These calculated values have been blurred a little, so none is exact.

Our approximate r²SCAN estimate of the interface segregation energy E<sub>seg</sub> with respect to bulk Ge for S in place of Ge at the interface of GaAs on Ge(001) (0.78×10¹⁴ per cm²) is about -0.69 eV.
Result for Mo<sub>x</sub>W<sub>1−x</sub>Te<sub>2</sub> (x = 0.5)/MoTeS bilayer, approximate r²SCAN+rVV10 with HSE06 band edges level, band offset CBM(Mo<sub>0.5</sub>W<sub>0.5</sub>Te<sub>2</sub>) − CBM(MoTeS): about 0.99 eV.
Based on approximate r²SCAN, the solute–vacancy pair binding energy (negative = repulsive) for migration of the Sn<sub>Au</sub>–V<sub>Au</sub> pair in Au (Fm-3m, fcc) is estimated at 0.25 eV.
The entry for Si in place of Al or Ga at the interface of AlAs on GaAs(001) (0.78×10¹⁴ per cm²) records the approximate r²SCAN bulk-to-interface segregation energy ΔE<sub>seg</sub> (AlAs bulk reference) as about -0.03 eV.
At the approximate HSE level, the metastable (-1/-2) CTL above the VBM for the boron–fluorine complex (BSi–FO) in α-quartz SiO<sub>2</sub> (remark: B_Si–F_O(-2) has rearranged away from the named sites) is about 5.7 eV.
In approximate r²SCAN (VASP, relaxed, cells: 2, spin orbit: False), the change in electron Schottky barrier height associated with the Sb dopant occupying Si site 4 in plane 2 of an amorphous Co<sub>0.50</sub>Si<sub>0.50</sub> contact to Si (1 Co and 4 Si nearest neighbors, sample 2) is -0.20 eV.
Note that the approximate r²SCAN free energy change per solute atom on segregation from the bulk to grain boundaries for osmium in silver at 450 K is -0.01 eV.
In approximate r²SCAN, the E<sub>rel</sub> (lowest found at r = 3.49 Å, q = +1, zero at the nearest pair) associated with the gallium–vacancy complex (GaTi–VO) in rutile TiO<sub>2</sub> (remark: sensitive to the host's soft mode) is 0.09 eV.
The approximate HSE data give the binding energy (positive = bound) for Sn<sub>Hf</sub><sup>×</sup> + Ti<sub>Hf</sub><sup>×</sup> -> (Sn<sub>Hf</sub>-Ti<sub>Hf</sub>)<sup>×</sup> for Sn on Hf's site next to Ti on Hf's site in monoclinic HfO2 (P21/c) as about -0.18 eV.
The approximate HSE06+SOC result for the band offset CBM(ZnS<sub>0.25</sub>Se<sub>0.0625</sub>Te<sub>0.6875</sub>) − CBM(Hg<sub>0.375</sub>Cd<sub>0.625</sub>S) of the Hg<sub>x</sub>Cd<sub>1−x</sub>S (x = 0.375)–ZnS<sub>0.25</sub>Se<sub>0.0625</sub>Te<sub>0.6875</sub> heterointerface on InP(001) is 1.3 eV.
Approximate r²SCAN metastable (-1/-2) CTL above the VBM for the carbon–tantalum complex (CO–TaHf) in HfO<sub>2</sub> (Pca2<sub>1</sub>): about 4.4 eV.
Approximate r²SCAN puts the E<sub>rel</sub> (lowest found at r = 4.34 Å, q = 0, zero at the nearest pair) for the fluorine–magnesium complex (FO–MgAl) in rhombohedral LaAlO<sub>3</sub> (R-3c) at 0.01 eV.
Method: approximate r²SCAN; property: bulk-to-interface segregation energy ΔE<sub>seg</sub> (AlAs bulk reference); structure: B incorporated on Al or Ga sites at the AlAs/GaAs(001) heterojunction interface (0.78×10¹⁴/cm²); value: -0.3 eV.
Next is the fluorine–gallium complex (FO–GaSn) in rutile SnO<sub>2</sub>, where approximate HSE puts the (+1/0) CTL below the CBM at about 2.95 eV.
The predicted E<sub>rel</sub> (lowest found at r = 4.52 Å, q = -2, zero at the nearest pair) for N on O's site next to Y on Zr's site in monoclinic ZrO2 (P21/c), using approximate r²SCAN, is 0.00 eV.
The (+1/0) CTL above the VBM obtained with approximate HSE for arsenic on a lattice site (AsC) in cubic diamond (C) is 4.71 eV.
